Estimates, from a fitted model

For each compound: ML-estimated Debye temperature [K]; ML-estimated hardness [gigapascals]; ML-estimated modulus of compression [GPa]; ML-estimated room-temperature thermal conductivity [W/(m K)]; ML-estimated atomic volume [Å³]
K₂Pd₃S₄ is 183, 1.5, 25.8, 2.24, 22.9
LiNiAsO₄ is 525, 5.1, 98, 4.65, 10.60
AlNi3Si is 423, 8, 176, 13.3, 11.64
EuO2 is 386, 7.4, 167, 5.4, 13.14
C2/c NaLu(WO₄)₂ is 315, 4.7, 119, 2.86, 12.20
Ru₅PGa₂ is 338, 9, 233, 8.5, 13.60
cubic Laves phase EuIr₂ is 215, 3.7, 175, 11.1, 18.30
R-3m P₀.₂As₀.₈ is 271, 2.1, 41.1, 9.3, 21.2
Y₇Ag₃ is 213, 1.6, 54, 2.90, 27.9
FeMnTi₂ is 476, 6.1, 167, 24.6, 13.50
HoCuAsO is 275, 4.6, 110, 6.6, 15.45
Ta5Se4 is 252, 4.6, 101, 4.67, 19.17
Rh₂₄Ni₇₆ is 427, 1.3, 200, 81, 11.69
SeF6 is 152, 0.9, 6.9, 1.47, 14.77
NRhSi is 565, 16, 238, 25.1, 11.36
TiNi₂As is 316, 5.5, 164, 7.3, 12.80
Sr(AlZn)₂ is 337, 3.2, 58, 55, 21.0
Yb4Sm3Ni3Ge8 is 267, 4.5, 88, 8.0, 19.86
Fddd Ru₃Bi₁₄ is 125, 1.2, 50.0, 4.25, 28.5
Al₃Ge₂Rh₃ is 376, 8, 167, 19.9, 14.75
YbTlTi₄ is 269, 3.7, 93, 2.27, 19.77
DySrPO is 337, 6.2, 84, 2.74, 20.8
NdY₇O₁₂ is 471, 8, 146, 5.8, 15.11
Be₃Bi₁.₉₉Te₀.₀₁ is 230, 2.0, 62, 5.7, 18.77